Compound; Space group; Theory; CIELAB lightness
AlBa17Y; R-3m; ML-r2SCAN; 80.2
Al6LaSc2; P6/mmm; ML-r2SCAN; 78.0
In5Nb2Ru; Pbam; ML-r2SCAN; 75.5
LaIr4Ge2; P42/mnm; ML-r2SCAN; 78.6